Values estimated by a neural network for known or invented materials (not calculations).

According to ML-r²SCAN, Ba$_{5}$Li$_{4}$U$_{2}$PdS$_{11}$ (Immm) has a shear modulus G of 28.2 GPa. According to ML-r²SCAN, SrLa5BiS7 (P-1) (at 300 K) has a lattice thermal conductivity κ$_{l}$ in the absence of isotopic disorder of 3.03 W/(m K). At the ML-r2SCAN+rVV10 with HSE06 band edges level, S vacancy in ThPbS4 (P42nm) (remark: further charges may be stable) shows a (0/-) thermodynamic transition level above the valence band edge of 1.03 eV. At the ML-r2SCAN+U level, Ti$_{8}$O$_{15}$ (P1) shows a predicted energy gap of 0.63 eV. According to ML-r²SCAN, a (01$\bar{1}$5) slab of Au$_{3}$Os$_{13}$ (R$\bar{3}$m) has a work function Φ of 5.17 eV. According to ML-r2SCAN+rVV10 with HSE06 band edges, YAlO$_{3}$(100) (orthorhombic perovskite structure) covered by In(101) has a Schottky barrier height for electrons of 2.94 eV. According to ML-HSEsol, K2AgAlAs2 (Ibam) has a predicted energy gap of 1.35 eV. According to ML-r2SCAN+rVV10 with HSE06 band edges, a PtSi(101) (Pnma) contact to TiS$_{3}$(001) (P2$_{1}$/m) (remark: this method failed a lab check) has a Schottky barrier height for electrons of 0.23 eV. At the ML-r2SCAN with HSE06 band edges level, the Sc$_{2}$Pt/Si(110) interface, with segregated Zr (remark: this method failed a lab check) shows a Schottky barrier height for electrons of 0.29 eV. At the ML-r2SCAN with HSE06 band edges level, the PdGa/c-BN(001) interface (remark: this method failed a lab check) shows a Schottky barrier height for electrons of 3.21 eV. At the ML-r²SCAN level, ScNi$_{4}$S$_{2}$ (P4$_{2}$/mnm) shows a bulk elastic modulus of 163 GPa. According to ML-r²SCAN, Zr$_{2}$Ti$_{2}$Si (Immm) has a predicted energy gap of 0.00 eV. According to ML-r²SCAN, the (112) surface of NaLiHf4N6 (P1) has an ionization potential (IP) of 4.13 eV. At the ML-r2SCAN+rVV10 level, C$_{17}$H$_{13}$BrN$_{4}$O$_{2}$ (P$\bar{1}$) shows an average electron effective mass of 7.8 m_e. According to ML-r²SCAN, non-crystalline 72.6TiO$_{2}$-27.4Bi$_{2}$O$_{3}$ (mol%) (remark: a learned potential made the glass) has an ε(0) of 31.2. According to ML-r²SCAN, Pt$_{2}$Pd$_{3}$Si$_{2}$ (R3m) has a shear modulus G of 47.0 GPa.